Estimates for ideal, clean interfaces

{"compound": "P63/mcm Zr5Ge3(10-10) on F-43m TiCoSb(110)", "method": "ML-r²SCAN+rVV10", "remark": "this method failed a lab check: work of separation", "work of separation [J m-2]": 3.19}
{"compound": "TiAl3(001) on top of Cu2SiS3(010)", "method": "ML-r²SCAN+rVV10", "remark": "this method failed a lab check: work of separation", "work of separation [J m-2]": 1.95}
{"compound": "CuSe2(010) on top of cubic ZnS(100)", "method": "ML-r²SCAN+rVV10", "remark": "this method failed a lab check: work of separation", "work of separation [J m-2]": 0.49}
{"compound": "Ca2AsI(10-14) on top of NaCl(100)", "method": "ML-r²SCAN+rVV10", "work of separation [J m-2]": 0.33}
{"compound": "CuAu(101) on a ReO3(110) substrate", "method": "ML-r²SCAN+rVV10", "remark": "this method has passed no lab check, and failed one on pairs that react", "work of separation [J m-2]": 0.56}
{"compound": "Pt2Si3(10-10) on top of ScPt3(100)", "method": "ML-r²SCAN+rVV10", "work of separation [J m-2]": 3.54}
{"compound": "Ru(10-10) on top of Cu(100)", "method": "ML-r²SCAN+rVV10", "work of separation [J m-2]": 3.94}
{"compound": "Ba3MgNb2O9(10-12) on top of Sc2Te3(001)", "method": "ML-r²SCAN+rVV10", "work of separation [J m-2]": 0.86}
{"compound": "Cmcm ZrSi(010) on Fd-3m LaPt2(100)", "method": "ML-r²SCAN+rVV10", "work of separation [J m-2]": 3.32}
{"compound": "ScAl3C3(0001) on top of BaZnO2(10-10)", "method": "ML-r²SCAN+rVV10", "work of separation [J m-2]": 3.01}
{"compound": "PtSe2(0001) on top of tetragonal PbTiO3(100)", "method": "ML-r²SCAN+rVV10", "remark": "this method failed a lab check: work of separation", "work of separation [J m-2]": 0.41}
{"compound": "MoP(10-11) on top of PdSi(011)", "method": "ML-r²SCAN+rVV10", "work of separation [J m-2]": 2.8}
{"compound": "P63/mmc Zr2InN(0001) on P4/mmm NbIr(101)", "method": "ML-r²SCAN+rVV10", "work of separation [J m-2]": 4.61}
{"compound": "FeAl6(001) on top of Ru7B3(0001)", "method": "ML-r²SCAN+rVV10", "work of separation [J m-2]": 5.19}
{"compound": "NiS(11-20) on top of RuSe2(100)", "method": "ML-r²SCAN+rVV10", "remark": "this method failed a lab check: work of separation", "work of separation [J m-2]": 0.89}
{"compound": "Ta(110) on a Mg-ended MgB2(0001) substrate", "method": "ML-r²SCAN+rVV10", "remark": "this method has passed no lab check, and failed one on pairs that react", "work of separation [J m-2]": 3.07}